| Formula | Symmetry | System | Method | Remark | Result |
|---|---|---|---|---|---|
| monoclinic PbTi3O7 (001) with a tetragonal Ta2B (101) overlayer | - | - | ML-r2SCAN+rVV10 | this method failed a lab check | ideal work of separation (W_sep) 2.71 J m-2 |
| Mg24Rh16Zn9 | R3m | neutral Rh vacancy, Rh-rich | ML-DFT-r2SCAN | - | defect formation enthalpy ΔH_f 0.31 eV |